Estimates from a network trained on simulations for real and hypothetical materials (not simulated directly).

LaBaPt$_{2}$In$_{4}$ (#38) was studied in ML-r²SCAN, where its R$_{min}$ at the reflectivity dip equals 50 %.
Within ML-r2SCAN+rVV10, Sc8Al3Te4S (P-4m2) is found to have a R$_{min}$ at the reflectivity dip of 34 %.
YCu$_{6}$O$_{8}$ (#225) was studied in ML-r²SCAN, where its R$_{min}$ at the reflectivity dip equals 17 %.
Within ML-r²SCAN, Sc$_{6}$Pd$_{5}$Cu (#65) is found to have a R$_{min}$ at the reflectivity dip of 20 %.
SmYGe2 (Cmcm) was studied in ML-r²SCAN, where its R$_{min}$ at the reflectivity dip equals 41 %.
Within ML-r²SCAN, Hf3Ni12Zn (P-3m1) is found to have a R$_{min}$ at the reflectivity dip of 54 %.
BaRu$_{2}$Sc (#140) was studied in ML-r²SCAN, where its R$_{min}$ at the reflectivity dip equals 47 %.
Hg$_{3}$Ir (#59) was studied in ML-r²SCAN, where its R$_{min}$ at the reflectivity dip equals 51 %.
Within ML-r²SCAN, Au$_{4}$GaHfSb$_{2}$ (#117) is found to have a R$_{min}$ at the reflectivity dip of 60 %.
Gd$_{2}$Zn$_{15}$Ge$_{2}$ (#166) was studied in ML-r²SCAN, where its R$_{min}$ at the reflectivity dip equals 62 %.
Hf5GaGePb (I4/mcm) was studied in ML-r²SCAN, where its R$_{min}$ at the reflectivity dip equals 42 %.
Ca$_{4}$Pd$_{3}$Zn (#129) was studied in ML-r²SCAN, where its R$_{min}$ at the reflectivity dip equals 44 %.